Machine-learning estimates (not simulated directly).

Formula; Symmetry; System; Method; Remark; Result
Sc3InN(110)/CuGaSe2(110); -; -; ML-r²SCAN+rVV10; this method failed a lab check; work of separation per unit area 1.9 J m-2
rhombohedral Mg2AgB2 (magnesium silver boride); R-3m, No. 166; -; ML-r2SCAN; -; electrical resistivity at 300 K 8 uOhm cm
BaTi0.5Ge0.5O3/Ba0.5Pb0.5Sn0.25Ti0.75O3 on SrTiO3(001); -; -; an ML model of a dielectric-dependent hybrid with spin–orbit coupling; this method failed a lab check; hole barrier from BaTi0.5Ge0.5O3 into Ba0.5Pb0.5Sn0.25Ti0.75O3 -0.7 eV
film of crystalline NiW on amorphous HfO2, interfacial oxygen 4.5 nm⁻²; -; -; ML-r2SCAN; a learned potential made the glass; unrelaxed W_sep 3.0 J m-2
CuZn(110) on ZnTiO3(10−14); -; -; ML-r²SCAN+rVV10 with HSE06 band edges; -; n-SBH 1.3 eV
(10-1) monoclinic Ba2Ca2V6Ir2O23 surface; C2, No. 5; from the bulk band edges; ML-r2SCAN; -; valence band maximum below the vacuum level 6.1 eV
rhombohedral Ba4Ag2ZnGa intermetallic; R-3m, No. 166; -; ML-r2SCAN; -; ħω_p 3.2 eV
monoclinic Ti2Pd3Al intermetallic; C2/m, No. 12; -; ML-PBEsol; -; predicted VBM–CBM gap 0.0 eV
tetragonal Ru2VO6 (ruthenium vanadium oxide); P42/mnm, No. 136; (110) facet; ML-r2SCAN; -; E_vac − E_F 5.7 eV
Fm-3m Ag(110) on C2/m Zn2V2O7(021); -; -; ML-r²SCAN+rVV10 with HSE06 band edges; this method failed a lab check; n-SBH 0.3 eV
NiAl(111)/Ba2ZnO3(001) interface, lattice match 2; -; -; ML-r²SCAN+rVV10 with HSE06 band edges; this method failed a lab check; n-SBH 1.1 eV
K2BiMoO4(PO4); Ibca; (011) surface, from the bulk band edges; ML-HSE06; -; valence band maximum below the vacuum level 6.4 eV
ZnO–In2O3–SnO2–Ga2O3 glass (78.2 mol% ZnO, 7.8 mol% In2O3, 10.1 mol% SnO2, 3.9 mol% Ga2O3); -; -; ML-r2SCAN; a learned potential made the glass; dielectric constant κ (static) 14
Ni3Sn4(100)/Nb5Se4(110); -; -; ML-r²SCAN+rVV10; this method failed a lab check; work of separation per unit area 1.7 J m-2
IrCu4Au3; I4/mmm; -; ML-r2SCAN; -; shear modulus G 47 GPa
InGaAs (In content 87.5%)–In0.1875Ga0.8125As0.625P0.375 heterointerface, coherently strained to (001)-oriented GaAs; -; -; ML-HSE06 with spin–orbit coupling; this method failed a lab check; electron barrier from In0.875Ga0.125As into In0.1875Ga0.8125As0.625P0.375 0.6 eV
Li3Sb; P63/mmc; -; ML-HSE06; -; ε_∞ 7.3
monoclinic TiNb2MoN5 (titanium niobium molybdenum nitride); P2/m, No. 10; -; ML-r2SCAN; -; incompressibility 298 GPa
monoclinic Rb4AgAuSb2 (rubidium silver gold antimonide); C2/m, No. 12; -; ML-HSE06; -; predicted VBM–CBM gap 1.7 eV
Zr0.93Si0.07O0.8N0.8 glass; -; -; ML-r²SCAN+rVV10; a learned potential made the glass; density ρ 5.5 g/cm3
(111) cubic GeS surface; F-43m, No. 216; -; an ML model of the study of adsorption in HSE06 (starting from r²SCAN's structures); -; HSE06 adsorption energy of H 0.5 eV
CdHfF6; Fm-3m; (100) surface; ML-r2SCAN; -; valence band maximum below the vacuum level 9.9 eV
monoclinic La2Th4O11 (lanthanum thorium oxide); C2/c, No. 15; -; ML-r2SCAN; without LO-TO splitting; highest optical phonon frequency at Γ 597 cm^-1
monoclinic RbAlS3 (rubidium aluminum sulfide); P21/c, No. 14; fluorine incorporated on the sulfur sublattice (F(S)); ML-HSE06; further charges may be stable; charge-state transition level (+1/0) referenced to the VBM 1.4 eV
(100) orthorhombic Sb2O(TeO3)2 surface; Imm2, No. 44; -; ML-r²SCAN+rVV10; -; valence band maximum below the vacuum level 5.7 eV
(103) orthorhombic Y3ScNi2Pd3Pt surface; Immm, No. 71; -; ML-r2SCAN; -; E_vac − E_F 3.5 eV
Ag15As33Sb52 glass (at.%); -; -; ML-r2SCAN; a learned potential made the glass; dielectric constant κ (static) 35
Au(111)/SrCaGe(100); -; -; ML-r²SCAN+rVV10; this method failed a lab check; work of separation per unit area 1.6 J m-2
1L-WSi2N4/NiSi2(110); -; -; ML-r²SCAN+rVV10 with HSE06 band edges; this method failed a lab check; n-SBH 1.6 eV
triclinic KYb3B7H28; P1, No. 1; vacancy on the hydrogen sublattice (V(H)); ML-r²SCAN with HSE06 band edges; further charges may be stable; charge-state transition level (+1/0) referenced to the VBM 0.9 eV
film of largely disordered Pb3Ir on amorphous Al2O3; -; -; ML-r2SCAN; a learned potential made the glass; unrelaxed W_sep 0.3 J m-2
GaSb/In0.0625Ga0.9375As0.0625Sb0.9375 on GaSb(001); -; -; ML-HSE06 with spin–orbit coupling; this method failed a lab check; hole barrier from GaSb into In0.0625Ga0.9375As0.0625Sb0.9375 0.0 eV